Output of a DFT surrogate for known or invented materials

When Cd3SbI2N4Cl5 in Pmn21, No. 31 is calculated with ML-r2SCAN+rVV10, the estimated least direct gap with spin-orbit coupling is 2.18 eV.
When Zr4ZnSn in P4/mcc, No. 124 is calculated with ML-r²SCAN, the elastic constant (C11) is 163 GPa.
We ran ML-r²SCAN on Ti2Rh3PdSi4 in P-4m2, No. 115 and found that its formation energy with spin-orbit coupling is -0.77 eV/atom.
When Ba2CoTe2F2 in P-4m2, No. 115 is calculated with ML-r2SCAN and HSE06, the largest longitudinal d is 0.9 pC/N.
When interstitial H in AgInS2 in Pna21 (in the growth that favours it most) is calculated with ML-r2SCAN with HSE06 band edges (remark: further charges may be stable), the formation energy with Fermi level at valence band top (charge -1) is 3.51 eV.
We ran ML-r²SCAN on La7Y7V3Ir2Ru29 in Fm-3m and found that its Debye temperature is 254 K.
We ran ML-r²SCAN on Ti3CoZn2 in P4/mmm and found that its estimated band gap with spin-orbit coupling is 0.00 eV.
We ran ML-r²SCAN on a neutral N vacancy in Ti7N8 in P-1 and found that its change of the net moment by a vacancy is 0.000 μB.
We ran ML-r²SCAN on GdZn2 in Imma and found that its permittivity at 633 nm (ε1) is -5.4.
We ran ML-r²SCAN on Sc6PtAl5 in Immm and found that its sunlight absorbed by an opaque piece is 43.9 %.
When BaAuAl in P4/nmm, No. 129 is calculated with ML-r²SCAN, the interband ε2 (0.75 eV) is 22.1.
We ran ML-r²SCAN on Rb2AgMg4Ga4NOF24 in Pm, No. 6 and found that its density is 3.80 g/cm³.
When Li8SiGeSe8 in P-1, No. 2 is calculated with ML-r²SCAN, the bulk over shear modulus is 1.93.
We ran ML-r²SCAN on FrInPdSe2 in P213 and found that its largest longitudinal g is 25 mV m/N.
When Co2MnAl(111) grown on AlTi4N3(0001) is calculated with ML-r2SCAN+rVV10, the contact potential is -0.63 eV.
We ran ML-r2SCAN+U on CrRhO3 in Cmmm, No. 65 and found that its absorption of a small sphere in water (700 to 1350 nm) is 7.56 μm²/μm³.